ZnGa2SnP4 (space group I-4) by ML-r2SCANh → static relative permittivity 11.5
C10H13ClN2O4 (space group P21) by ML-r2SCAN+rVV10 → enthalpy of formation -0.35 eV atom⁻¹